Surrogate-model predictions for known or invented materials (not calculations).

Compound, Space group, Method, Remark, Predicted energy band gap [eV]
SrN, No. 129, ML-HSE06, -, 0.19
Y5SbTe4, No. 166, ML-HSE06, -, 0.00
Cs3Pu2ScF9, No. 164, ML-HSE06, -, 0.00
LiScSbS4, No. 87, ML-HSE06, -, 0.00
Mg2HgCdTe4, I-42m, an ML model of an optimally tuned hybrid with spin-orbit coupling, -, 2.06
NiBeSi, No. 41, ML-HSE06, -, 0.00
KNdSe2, No. 43, ML-HSE06+D3, 4f levels left out, 2.67
Ca3Tm2Ge3O12, No. 230, ML-HSE06, 4f levels left out, 5.29
CsRbCd2BrCl5, Pmc21, ML-HSE06, -, 3.54
SrAgGaF6, P1, ML-HSE06, -, 4.68
BiOCl, P4/nmm, ML-HSE06, -, 3.64
TlPb8O4Br9, No. 161, ML-HSE06, -, 3.53
CoNb3O6, No. 182, ML-HSE06, -, 1.35
RaGe7N10, No. 7, ML-HSEsol, -, 3.78
AgNiBiS3, No. 19, ML-HSE06, -, 1.50
Ca9Ti2In2N4, No. 173, ML-HSE06, -, 0.00
K2AgGaAs2, No. 72, ML-HSE06, -, 0.84
La2Be2SiO7, C2/c, ML-HSE06+D3, -, 6.42
Y4Ga4SiAg6Rh2, No. 51, ML-HSE06, -, 0.00
GaAuIn4Se8, No. 160, ML-HSE06, -, 0.00
Mg2NbN3, No. 14, ML-HSE06, -, 2.10
Li3Sr2TeBi3, No. 193, ML-HSE06, -, 0.00
Cs3NaH4, No. 65, ML-HSE06, -, 3.25
Cs3Ag2Br5, I4/mmm, ML-HSE06, -, 2.92
Nd3Fe5O12, Ia-3d, ML-PBE0, 4f levels left out, 4.10
RbIO2F2, No. 15, ML-HSE06, -, 5.54
Mg6Zr9TiNiO27, No. 2, an ML model of an optimally tuned hybrid with spin-orbit coupling, -, 5.17
LaYTe10PdPt9, No. 129, ML-HSE06, -, 0.00
CsFeAlH6, No. 149, ML-HSE06, -, 3.22
Er2Pa2O7, No. 14, ML-HSE06, 4f levels left out, 1.04
Br2H4·H2O, No. 152, ML-HSE06, -, 5.68
Te4Mo2As3W2Se, No. 187, ML-HSE06, -, 0.70